Estimated by a model fitted to DFT

Formula & Theory & Remark & Work of separation [J/m²] \\
\hline
film of fcc Ac(111) on cubic TiIr3(110) & ML-r²SCAN+rVV10 & - & 4.13 \\
Fd-3m Bi2Ru2O7(100) on Im-3m Ta(100) & ML-r²SCAN+rVV10 & - & 5.06 \\
film of hexagonal Mg(0001) on rhombohedral MgTiO3(0001) & ML-r²SCAN+rVV10 & this method failed a lab check: work of separation & 0.9 \\
film of hcp Er(0001) on antiperovskite Ti3InN(100) & ML-r²SCAN+rVV10 & - & 2.96 \\
R-3c Ni3C(01-12) on Immm Na2PtO2(001) & ML-r²SCAN+rVV10 & this method failed a lab check: work of separation & 1.82 \\
film of zircon-type CaCrO4(101) on tetragonal LaOF(100) & ML-r²SCAN+rVV10 & - & 1.1 \\
Pm-3n Nb3Au(100) on Pm-3m AuZn(100) & ML-r²SCAN+rVV10 & - & 3.46 \\
film of orthorhombic Nb2C(100) on tetragonal Y2BiO2(001) & ML-r²SCAN+rVV10 & - & 2.36 \\
film of orthorhombic Co2Si(101) on monoclinic Ga2O3(100) & ML-r²SCAN+rVV10 & this method failed a lab check: work of separation & 1.34 \\
Pd(111) on top of B-terminated rhenium diboride-structured ReB2(0001) & ML-r²SCAN+rVV10 & this method has passed no lab check, and failed one on pairs that react & 3.48 \\
film of cubic Cu3Au(111) on hexagonal MoS2(0001) & ML-r²SCAN+rVV10 & this method failed a lab check: work of separation & 0.93 \\
film of cubic Fe4N(100) on rutile IrO2(100) & ML-r²SCAN+rVV10 & - & 4.85 \\
film of CrB-type TaB(001) on rock-salt LaBi(100) & ML-r²SCAN+rVV10 & - & 1.73 \\
film of tetragonal V8N(100) on cubic CoSi(100) & ML-r²SCAN+rVV10 & - & 4.89 \\
film of rhombohedral MoB2(01-12) on rhombohedral SrCN2(01-12) & ML-r²SCAN+rVV10 & this method failed a lab check: work of separation & 1.17 \\
NiAl(110) on top of C-terminated antiperovskite-structured Ti3AlC(001) & ML-r²SCAN+rVV10 & this method has passed no lab check, and failed one on pairs that react & 2.88 \\